Surrogate-model predictions for real and hypothetical materials

ML-r²SCAN+rVV10 with HSE06 band edges run on Ag (111)/1L Sb2Te3 contact (remark: this method failed a lab check) finished: electron barrier height = -0.32 eV
ML-r²SCAN+rVV10 with HSE06 band edges run on monolayer Bi2Te3 on 1T-TaS2 (remark: this method failed a lab check) finished: electron barrier height = 0.06 eV